At the ML-r²SCAN level, Mn3Ga2 (I4/mmm) shows a density of states at the Fermi energy of 0.530 per eV per atom.

At the ML-r²SCAN level, Sc5TiPt6 (Cmc2_1) shows a density of states at the Fermi energy of 0.590 per eV per atom.